Estimates for ideal, clean interfaces

crystal & theory & remark & separation work [J/m2] \\
\hline
Fm-3m CaTe(100) on C2/m SrBi2O4(100) & ML-r²SCAN+rVV10 & - & 0.35 \\
trigonal Si$_{3}$N$_{4}$(10$\bar{1}$0)/Ga$_{2}$Se$_{3}$(010) interface & ML-r²SCAN+rVV10 & - & 1.62 \\
Fm-3m MnS(100) on Cmcm CaSO4(010) & ML-r²SCAN+rVV10 & - & 0.5 \\
Ir$_{3}$Si$_{4}$(100)/Zr$_{3}$GeO$_{8}$(101) interface & ML-r²SCAN+rVV10 & this method failed a lab check: work of separation & 2.26 \\
LuRh$_{2}$(100)/CaTiO$_{3}$(010) interface & ML-r²SCAN+rVV10 & this method failed a lab check: work of separation & 2.42 \\
Cu(100)/KCl(100) interface & ML-r²SCAN+rVV10 & this method failed a lab check: work of separation & 0.36 \\
t-HfO$_{2}$(100)/SnTe(110) interface & ML-r²SCAN+rVV10 & - & 0.75 \\
PbS(100)/NaO(10$\bar{1}$0) interface & ML-r²SCAN+rVV10 & - & 0.82 \\